Surrogate-model predictions

TmTl (100)/SrCO3 (101) by ML-predicted r2SCAN+rVV10 (remark: this method failed a lab check: work of separation) → W_sep 1.42 J m-2
baddeleyite-type HfO2 (001) with a La (111) overlayer by ML-predicted r2SCAN+rVV10 (remark: this method failed a lab check: a work of adhesion's change between two substrates) → W_sep 1.99 J m-2
LiPb (11-20)/BaZnF4 (010) by ML-predicted r2SCAN+rVV10 (remark: this method failed a lab check: work of separation) → W_sep 0.56 J m-2
hexagonal La (0001)/SrMg2N2 (0001) by ML-predicted r2SCAN+rVV10 (remark: this method failed a lab check: work of separation) → W_sep 1.29 J m-2
I4/mcm W5Si3(110) on Pm-3m ThTe(110) by ML-predicted r2SCAN+rVV10 → W_sep 2.51 J m-2
CaZn2As2 (0001)/ZrS3 (001) by ML-predicted r2SCAN+rVV10 → W_sep 0.43 J m-2
Mo3Ga (110)/YCu5 (10-10) by ML-predicted r2SCAN+rVV10 → W_sep 3.66 J m-2
Ir (100)/ZrH2 (101) by ML-predicted r2SCAN+rVV10 → W_sep 4.4 J m-2